formula & functional & remark & valence band discontinuity ΔEv (positive if higher in the first layer) [eV] \\
\hline
junction between In₀.₂₅Al₀.₅₆₂₅Ga₀.₁₈₇₅As₀.₅Sb₀.₅ and In₀.₇₅Al₀.₂₅As₀.₃₁₂₅P₀.₆₈₇₅, coherently strained to (001)-oriented In₀.₈₁₂₅Al₀.₁₈₇₅As & ML-HSE06 with spin–orbit coupling & this method failed a lab check & 0.4 \\
junction between In₀.₂₅Al₀.₅Ga₀.₂₅N and zinc oxide, coherently strained to (0001)-oriented Al₀.₁₈₇₅Ga₀.₈₁₂₅N & ML-HSE06 with spin–orbit coupling & this method failed a lab check & -0.1 \\
junction between InₓGa₁₋ₓAs (x = 0.875) and InₓAl₁₋ₓAs (x = 0.125), coherently strained to (110)-oriented GaSb & ML-HSE06 with spin–orbit coupling & this method failed a lab check & 0.2 \\
junction between indium arsenide and InₓGa₁₋ₓSb (x = 0.3125), coherently strained to (001)-oriented AlAs₀.₇₅Sb₀.₂₅ & ML-HSE06 with spin–orbit coupling & this method failed a lab check & -0.9 \\
junction between Si₁₋ₓGeₓ (x = 0.28125) and Si₁₋ₓGeₓ (x = 0.65625), coherently strained to (001)-oriented Si₀.₇₅Ge₀.₂₅ & ML-HSE06 with spin–orbit coupling & this method failed a lab check & -0.4 \\
junction between In₀.₇₅Ga₀.₂₅As₀.₆₂₅P₀.₃₇₅ and InₓAl₁₋ₓAs (x = 0.5), coherently strained to (001)-oriented In₀.₂₅Al₀.₇₅As & ML-HSE06 with spin–orbit coupling & this method failed a lab check & 0.2 \\
Mg0.25Zn0.75O/Al0.0625Ga0.9375N on GaN(0001) & ML-HSE06 with spin–orbit coupling & this method failed a lab check & -0.1 \\
junction between GaAs₁₋ₓPₓ (x = 0.3125) and GaAs₁₋ₓSbₓ (x = 0.5), coherently strained to (110)-oriented GaAs & ML-HSE06 with spin–orbit coupling & this method failed a lab check & -0.8 \\
junction between Si₁₋ₓGeₓ (x = 0.75) and Si₁₋ₓSnₓ (x = 0.0625), coherently strained to (001)-oriented Si₀.₂₅Ge₀.₇₅ & ML-HSE06 with spin–orbit coupling & this method failed a lab check & 0.3 \\
junction between In₀.₇₅Ga₀.₂₅As₀.₃₇₅P₀.₆₂₅ and indium phosphide, coherently strained to (001)-oriented ZnS₀.₂₅Te₀.₇₅ & ML-HSE06 with spin–orbit coupling & this method failed a lab check & 0.2 \\
junction between Al₀.₀₆₂₅Ga₀.₉₃₇₅As₀.₆₂₅P₀.₃₇₅ and InₓGa₁₋ₓP (x = 0.3125), coherently strained to (110)-oriented Si₀.₅Ge₀.₅ & ML-HSE06 with spin–orbit coupling & this method failed a lab check & 0.3 \\
junction between ZnₓMg₁₋ₓSe (x = 0.6875) and indium antimonide, coherently strained to (001)-oriented Si₀.₇₅Ge₀.₂₅ & ML-HSE06 with spin–orbit coupling & this method failed a lab check & -2.4 \\